Estimated by a model fitted to DFT

estimated r2SCAN+rVV10 predicts that a film of tetragonal Zr2Ni(110) on hexagonal BeO(10-10) (remark: this method failed a lab check: work of separation) has a work of separation of 2.15 J/m².
estimated r2SCAN+rVV10 gives a film of β-W(111) on orthorhombic W2C(101) a work of separation of 6.12 J/m².